{"compound": "AgAlO2(10-10)/SnO2(100)", "method": "ML-r2SCAN+rVV10 with HSE06 band edges", "valence offset (film less substrate) [eV]": 1.8}
{"compound": "InHf5As2(011)", "space_group": "#71", "method": "ML-r2SCAN", "surface energy [J/m2]": 1.6}
{"compound": "MgAgRbS2", "space_group": "#67", "system": "Mg self-interstitial, Δμ at the growth limit of lowest defect ΔHf", "method": "ML-r2SCAN+rVV10 with HSE06 band edges", "remark": "further charges may be stable", "formation energy with Fermi level in mid gap [eV]": 3.3}
{"compound": "GaCaON", "space_group": "#26", "system": "Ga_Ca–Ca_Ga double antisite, charge: 0", "method": "ML-r2SCAN", "energy to exchange two nearby atoms [eV]": 2.5}
{"compound": "CoTl2CaF6(210)", "space_group": "#225", "method": "ML-r2SCAN", "ionization energy [eV]": 4.7}
{"compound": "ScHf3N2", "space_group": "I4/m", "method": "an ML model of the bands' velocities (r2SCAN, with PBEsol's spin-orbit correction)", "plasma energy in r2SCAN [eV]": 2.9}
{"compound": "NaIO3", "space_group": "#161", "method": "ML-r2SCAN", "mean lattice thermal conductivity with one isotope of each element at 300 K by the Boltzmann equation in r2SCAN [W/(m K)]": 1.5}
{"compound": "Be4PSe4I", "space_group": "#12", "method": "ML-r2SCAN", "formation energy [eV/atom]": -0.6}